Ca3Cu2Ge4 [C2/m] by ML-r²SCAN → hydrostatic bulk modulus 63 GPa
Sc5SnSb2 [I4/mcm] by ML-r²SCAN → interband ε2 (3 eV) 11.2
GaSi2BiPt12 [Cmce, No. 64] by ML-r²SCAN → absorption of a small sphere in water (700 to 1350 nm) 3.37 μm²/μm³
Tl2SnOsO6 [R-3, No. 148] by ML-r²SCAN → predicted least direct gap 0.40 eV